Values estimated by a neural network for possibly hypothetical materials (not simulated directly)

formula & symmetry & case & functional & remark & result \\
\hline
amorphous Al$_{0.32}$B$_{0.65}$H$_{0.03}$ (2.506 g/cm3) & - & - & ML-r2SCAN+rVV10 & a learned potential made the glass & elastic modulus 238 GPa \\
F$_{7}$GdPb & P$\bar{1}$ & (011) slab, from the bulk band edges & ML-HSE06 & - & E$_{vac}$ − E$_{VBM}$ 11.44 eV \\
S$_{4}$SiTh & I4$_{1}$/a & T/K = 300 & ML-r²SCAN & - & k$_{L}$ (no isotope scattering) 3.6 W/m·K \\
monolayer α-In2Se3 (octahedral In down) on Cu(100) & - & - & ML-r2SCAN+rVV10 & - & rigid work of separation 1.58 J m-2 \\
orthorhombic MgB$_{4}$ (001) with a hexagonal MoN (11$\bar{2}$0) overlayer & - & - & ML-r2SCAN+rVV10 with HSE06 band edges & this method failed a lab check & electron Schottky barrier 0.76 eV \\
ScBaPt$_{2}$ intermetallic & P4/mmm & (111) slab & ML-r²SCAN & - & specific surface energy 0.74 J m-2 \\
cesium tin vanadium oxide Cs$_{2}$SnV$_{3}$O$_{9}$ & Pmm2 & - & ML-r²SCAN & - & bulk elastic modulus 42.7 GPa \\
magnesium thorium vanadium oxide MgThV$_{2}$O$_{8}$ & P2$_{1}$ & - & ML-r2SCAN+U and HSE06 & - & electronic dielectric constant 3.80 \\
Al2Zn5B6O17 & I-4 & (110) surface & ML-r²SCAN & - & specific surface energy 1.34 J m-2 \\
LaSF & P63/mmc & F vacancy & ML-r2SCAN with HSE06 band edges & further charges may be stable & (+/0) donor level above the valence band 3.06 eV \\
interface of In$_{0.5625}$Ga$_{0.4375}$As$_{0.875}$P$_{0.125}$ with In$_{0.4375}$Al$_{0.375}$Ga$_{0.1875}$As$_{0.5}$P$_{0.5}$, strained to AlAs$_{0.5}$Sb$_{0.5}$ (001) & - & - & ML-HSE06+SOC & this method failed a lab check & E$_{v}$(In$_{0.5625}$Ga$_{0.4375}$As$_{0.875}$P$_{0.125}$) - E$_{v}$(In$_{0.4375}$Al$_{0.375}$Ga$_{0.1875}$As$_{0.5}$P$_{0.5}$) 0.25 eV \\
orthorhombic La$_{4}$O$_{4}$Se$_{3}$ (110) with a tetragonal TiAl$_{3}$ (112) overlayer & - & - & ML-r2SCAN+rVV10 with HSE06 band edges & this method failed a lab check & electron Schottky barrier 0.48 eV \\
3C-SiC (100)–Ti$_{3}$AlC$_{2}$ interface & - & - & ML-r²SCAN & - & interface energy -0.11 J m-2 \\
β-AlIn0.25Ga0.75O3/β-In0.25Ga1.75O3 on β-Al0.5In0.25Ga1.25O3(001) & - & - & an ML model of a dielectric-dependent hybrid+SOC & this method failed a lab check & E$_{c}$(β-In$_{0.25}$Ga$_{1.75}$O$_{3}$) - E$_{c}$(β-AlIn$_{0.25}$Ga$_{0.75}$O$_{3}$) -0.68 eV \\
amorphous Ga$_{0.19}$In$_{0.07}$Se$_{0.74}$ & - & - & ML-r2SCAN with HSE06's shift & a learned potential made the glass; this method failed a lab check & predicted Tauc gap 1.33 eV \\
Na2MnGeO4 & Pc & - & ML-r2SCAN+U & - & shear modulus G 25.4 GPa \\
lanthanum platinum tin silicide LaPt$_{2}$SnSi & P4/nmm & - & ML-r²SCAN & - & predicted energy gap 0.00 eV \\
Mo$_{3}$Ca/ZrO$_{2}$ & - & - & ML-r²SCAN & a learned potential made the glass; this method failed a lab check & WF_eff 3.55 eV \\
H$_{2}$O$_{10}$S$_{2}$Sr$_{3}$ & P4$_{3}$2$_{1}$2 & - & ML-HSE06 & - & predicted energy gap 7.28 eV \\
amorphous Na$_{0.57}$Si$_{0.43}$O$_{1.145}$ & - & - & ML-r2SCAN with HSE06's shift & a learned potential made the glass; this method failed a lab check & predicted Tauc gap 5.07 eV \\
strontium calcium tin telluride SrCa$_{2}$SnTe$_{4}$ & Cm & - & ML-r²SCAN & - & bulk elastic modulus 34.6 GPa \\
AgO$_{5}$SeV & P2$_{1}$/c & - & ML-r²SCAN & - & formation energy per atom -1.42 eV atom⁻¹ \\
Cr$_{7}$Ge$_{8}$O$_{24}$Sc & P$\bar{1}$ & - & ML-r2SCAN+U & - & shear modulus G 52 GPa \\
NaBi intermetallic & P4/mmm & - & ML-PBEsol+SOC & - & electrical resistivity at 300 K 19.6 μΩ-cm \\